Machine-learning estimates, not calculations

Formula	Symmetry	System	Method	Result
4H-SiC	P63mc	As on C's site next to B on C's site	estimated HSE06	binding energy E_b for neutral pair from neutral constituents (energy cost of separating the pair) 3.07 eV
alpha-quartz SiO2	P3221	defect pair of copper in an interstitial position and lithium in an interstitial position	surrogate HSE06	binding energy E_b for neutral pair from neutral constituents (energy cost of separating the pair) 4.14 eV
wurtzite ZnO	P63mc	Na on Zn's site next to interstitial C	ML-HSE06	binding energy E_b for (Na_Zn–C_i)⁰ from Na_Zn⁻ + C_i⁺ (energy cost of separating the pair) 0.92 eV
rutile GeO2	P42/mnm	Ga on Ge's site next to interstitial C	ML-HSE06	binding energy E_b for n-type limit, E_F = E_c (energy cost of separating the pair) 0.28 eV
beta-Si3N4	-	defect pair of a lutetium dopant on a silicon site and lithium in an interstitial position	estimated HSE06	binding energy E_b for (Lu_Si–Li_i)⁰ from Lu_Si⁻ + Li_i⁺ (energy cost of separating the pair) 0.97 eV
C	Fd-3m	Mg on C's site next to interstitial Fe	ML-HSE06	binding energy E_b for E_F = E_v + E_g/2 (energy cost of separating the pair) 4.32 eV
bixbyite Y2O3	-	defect pair of a tellurium dopant on an oxygen site and vanadium in an interstitial position	ML-predicted HSE06	binding energy E_b for neutral pair from neutral constituents (energy cost of separating the pair) 0.6 eV
tetragonal SrTiO3	I4/mcm	Be on Sr's site next to Ga on O's site	ML-HSE06	binding energy E_b for (Be_Sr–Ga_O)⁺ from Be_Sr⁰ + Ga_O⁺ (energy cost of separating the pair) 1.55 eV
wurtzite GaN	P63mc	Li on Ga's site next to interstitial Ga	ML-predicted HSE06	binding energy E_b for neutral pair from neutral constituents (energy cost of separating the pair) 7.82 eV
HfSiO4	I41/amd	defect pair of a gallium dopant on a hafnium site and a manganese dopant on a silicon site	estimated HSE06	binding energy E_b for (Ga_Hf–Mn_Si)⁰ from Ga_Hf⁻ + Mn_Si⁺ (energy cost of separating the pair) 0.96 eV
monoclinic HfO2	P21/c	defect pair of a tin dopant on a hafnium site and nitrogen in an interstitial position	ML-HSE06	binding energy E_b for (Sn_Hf–N_i)²⁺ from Sn_Hf⁰ + N_i²⁺ (energy cost of separating the pair) 0.3 eV
Cu2O	Pn-3m	As on Cu's site next to Be on Cu's site	ML-predicted HSE06	binding energy E_b for neutral pair from neutral constituents (energy cost of separating the pair) 0.34 eV
bixbyite In2O3	Ia-3	Ta on In's site next to interstitial O	surrogate HSE06	binding energy E_b for E_F = E_v + E_g/2 (energy cost of separating the pair) 0.62 eV
MgO	-	defect pair of a niobium dopant on a magnesium site and a rhenium dopant on a magnesium site	estimated HSE06	binding energy E_b for (Nb_Mg–Re_Mg)⁰ from Nb_Mg⁰ + Re_Mg⁰ (energy cost of separating the pair) 1 eV
A-type La2O3	-	defect pair of a silver dopant on a lanthanum site and a fluorine dopant on an oxygen site	estimated HSE06	binding energy E_b for E_F = E_v + E_g/2 (energy cost of separating the pair) 0.64 eV
HfZrO4	Pc	defect pair of a fluorine dopant on an oxygen site and a silicon dopant on a hafnium site, alloy in an ordered configuration	surrogate HSE06	binding energy E_b for E_F = E_v + E_g/2 (energy cost of separating the pair) 0.54 eV
zinc-blende CdTe	F-43m	Br on Te's site next to La on Cd's site	ML-predicted HSE06	binding energy E_b for (Br_Te–La_Cd)²⁺ from Br_Te⁺ + La_Cd⁺ (energy cost of separating the pair) -0.13 eV
sinoite (Si2N2O)	-	defect pair of a phosphorus dopant on a silicon site and chromium in an interstitial position	estimated HSE06	binding energy E_b for (P_Si–Cr_i)⁻ from P_Si⁻ + Cr_i⁰ (energy cost of separating the pair) 1.94 eV
rutile SnO2	-	defect pair of a fluorine dopant on an oxygen site and a silicon dopant on a tin site	ML-predicted HSE06	binding energy E_b for p-type limit, E_F = E_v (energy cost of separating the pair) 0.06 eV
BN	F-43m	K on B's site next to Sn on B's site	ML-HSE06	binding energy E_b for (K_B–Sn_B)²⁺ from K_B⁺ + Sn_B⁺ (energy cost of separating the pair) 0.35 eV
rutile TiO2	P42/mnm	Al on Ti's site next to interstitial Fe	estimated HSE06	binding energy E_b for (Al_Ti–Fe_i)⁰ from Al_Ti⁻ + Fe_i⁺ (energy cost of separating the pair) 0.28 eV
InGaZnO4	P2/m	Al on Ga's site next to P on Zn's site, an ordered alloy	surrogate HSE06	binding energy E_b for (Al_Ga–P_Zn)³⁺ from Al_Ga⁰ + P_Zn³⁺ (energy cost of separating the pair) 0.01 eV
cubic Sc2O3	Ia-3	Al on Sc's site next to interstitial vanadium (V, which isn't a vacancy)	surrogate HSE06	binding energy E_b for (Al_Sc–vanadium_i)⁰ from Al_Sc⁰ + vanadium_i⁰ (energy cost of separating the pair) 0.58 eV
2H-WS2	-	defect pair of a chlorine dopant on a sulfur site and a titanium dopant on a tungsten site	estimated HSE06	binding energy E_b for (Cl_S–Ti_W)⁻ from Cl_S⁺ + Ti_W²⁻ (energy cost of separating the pair) 1.55 eV